compound, symmetry, theory, result
BaSn₃Te₄, No. 123, ML-r²SCAN+rVV10 shifted to the HSE06 gap, direct optical absorption coefficient α at λ = 589 nm 81.7 per μm
Ga₅TiO₄, No. 2, ML-DFT-r2SCAN, 33 component of the elastic stiffness tensor in Voigt notation 150 GPa
RbZn₂Ru, No. 166, ML-DFT-r2SCAN, Fermi-level spin polarization -26 %
MgSr₄O₅, No. 156, ML-DFT-r2SCAN, magnitude of the hydrostatic piezoelectric coefficient d_h 4.42 pC/N
Co3Si6Ni2Ru, Pmc21, ML-DFT-r2SCAN, absorptive part of the interband relative permittivity at 1 eV 16.8
BaAg2Te2, Pnma, ML-DFT-HSE06, estimated direct band gap 1.46 eV
Gd(SH)₂Cl, No. 11, ML-r²SCAN+rVV10 shifted to the HSE06 gap, ideal PCE at 0.5 μm absorber thickness (direct transitions only) 0.5 %
Zr₂SnGe₃, No. 51, ML-DFT-r2SCAN, cohesive energy 4.92 eV per atom